Formula & Symmetry & System & Functional & Remark & Result \\
\hline
iron selenide Fe$_2$Se$_3$ & No. 167 & interstitial Se ($\mathrm{Se_{i}}$) & ML-r2SCAN+rVV10 with HSE06 band edges & further charges may be stable & acceptor ionization energy (0/−1) 0.76 eV \\
a-Ge$_{0.22}$Si$_{0.36}$Te$_{0.32}$Se$_{0.1}$ & - & - & ML-r2SCAN & a learned potential made the glass & total dielectric constant (electronic + ionic) 15.1 \\
Ni$_{0.63}$Y$_{0.19}$Ta$_{0.1}$La$_{0.08}$ metallic glass & - & - & ML-r2SCAN & a learned potential made the glass & mass per unit volume 8.32 g/cc \\
barium scandium gallium chloride BaScGaCl$_8$ & No. 4 & (001) surface plane & ML-r2SCAN & - & ionization potential (IP) 8.22 eV \\
Na2LiTaS4 & P-42m & - & ML-HSE06 & - & predicted electronic band gap 3.97 eV \\
Tl10Cd2Ru3Br15Cl5F10 & I4mm & - & ML-r2SCAN+rVV10 & - & predicted electronic band gap 0.47 eV \\
cesium ruthenium antimonide CsRu$_2$Sb$_2$ & No. 139 & (001) surface plane & ML-r2SCAN & - & adsorption energy of HCOO calculated with the r²SCAN functional -1.97 eV \\
BeCu contact to CdS (0001) & - & - & ML-r2SCAN with HSE06 band edges & this method failed a lab check & E$_c$ − E$_F$ at the interface -0.05 eV \\
amorphous silicon yttrium lanthanum oxynitride (Y/(Si+Y+La) = 0.16, La/(Si+Y+La) = 0.08, N/(N+O) = 0.36) & - & - & an ML model of a learned potential & - & density (d) 3.46 g/cc \\
In0.3125Ga0.6875As0.125P0.875/In0.0625Al0.5625Ga0.375As0.3125P0.6875 on In0.875Al0.125P(110) & - & - & ML-HSE06 + SOC & this method failed a lab check & CBO (In$_{0.0625}$Al$_{0.5625}$Ga$_{0.375}$As$_{0.3125}$P$_{0.6875}$ relative to In$_{0.3125}$Ga$_{0.6875}$As$_{0.125}$P$_{0.875}$) 0.24 eV \\
aluminum zinc nitride Al$_2$ZnN & No. 194 & (20$\bar{2}$1) surface plane & ML-r2SCAN+rVV10 & - & γ$_{surf}$ 1.19 J/m2 \\
amorphous Si79Sr21 oxide & - & - & ML-r2SCAN+rVV10 & a learned potential made the glass & mass per unit volume 2.80 g/cc \\
Cs3GaAs2 & P21/c & As on Ga's site & ML-r2SCAN with HSE06 band edges & further charges may be stable & acceptor ionization energy (0/−1) 1.25 eV \\
a-Ti$_{0.87}$Sc$_{0.13}$O$_{1.94}$ & - & - & ML-r2SCAN+rVV10 & a learned potential made the glass & mass per unit volume 3.93 g/cc \\
niobium ruthenium boride NbRuB & No. 51 & neutral Nb vacancy defect ($\mathrm{Vac_{Nb}}$), Nb-rich & ML-r2SCAN & - & formation energy 2.89 eV \\
hafnium niobium carbide Hf$_6$Nb$_2$C$_7$ & No. 225 & (210) surface plane & ML-BEEF-vdW, on RPBE's structures & - & E$_{ads}$(S) from BEEF-vdW -3.17 eV \\
GeP$_2$Se$_6$ & No. 69 & - & ML-r2SCAN+rVV10 & - & bulk elastic modulus 23.2 GPa \\
a-Cr$_{0.65}$Se$_{0.35}$ & - & - & ML-r2SCAN+rVV10 & a learned potential made the glass & E$_{form}$ -0.19 eV/atom \\
a-Mg$_{0.58}$Hf$_{0.31}$Sn$_{0.11}$O$_{1.42}$ & - & - & ML-r2SCAN+rVV10 & a learned potential made the glass & E$_{form}$ -3.05 eV/atom \\
cesium bismuth niobium oxide Cs$_5$BiNbO$_3$ & No. 36 & neutral O vacancy defect ($\mathrm{Vac_{O}}$), O-rich & ML-r2SCAN & - & formation energy 5.46 eV \\
SnMnCu$_2$Se$_3$S(510) surface & No. 8 & - & ML-r2SCAN+rVV10 & - & γ$_{surf}$ 0.59 J/m2 \\
K$_7$NbS$_6$O$_{24}$ & No. 148 & - & ML-r2SCAN+rVV10, quasi-harmonic to first order & - & mean linear thermal expansion coefficient at room temperature from r2SCAN 23.5 ppm/K \\
tungsten molybdenum selenide WMoSe$_4$ & No. 164 & Nb substituting for W ($\mathrm{Nb_{W}}$), in the growth environment that most promotes this defect & ML-r2SCAN+rVV10 with HSE06 band edges & further charges may be stable & formation energy with the Fermi level at midgap -0.36 eV \\
Fe$_{10}$OF$_{19}$ & No. 38 & - & ML-r2SCAN+U and HSE06 & - & ε$_s$ 7.5 \\
Ti$_3$Rh$_5$ contact to GaAs (001) & - & - & ML-r2SCAN & - & interfacial energy γ 0.89 J/m2 \\
WIrCaBaO$_6$ & No. 143 & - & ML-r2SCAN+U & - & electron effective mass 2.60 m₀ \\
Fm-3m Pt(100) on Pm-3m HfRu(110), fit 3 & - & - & ML-r2SCAN+rVV10 & this method failed a lab check & work of separation per unit area 5.54 J/m2 \\
V$_4$AgRbP$_2$S$_{20}$ & No. 1 & - & ML-HSEsol & - & ε$_s$ 7.9 \\
amorphous silicon strontium oxynitride (Sr/(Si+Sr) = 0.03, N/(N+O) = 0.14) & - & - & ML-r2SCAN & a learned potential made the glass & E$_{form}$ -2.60 eV/atom \\
thulium oxide Tm$_3$O$_2$ & No. 164 & (10$\bar{1}$1) surface plane & ML-r2SCAN+D4 & - & E$_{vac}$ − E$_F$ 2.96 eV \\
Ac3Ta5O15(O2) & P-1 & (001) surface & ML-r2SCAN & - & ionization potential (IP) 6.54 eV \\
Y$_2$Si$_2$O$_7$ (110)/Pb (111) interface & - & - & ML-r2SCAN+rVV10 & this method failed a lab check & interface separation energy 0.45 J/m2 \\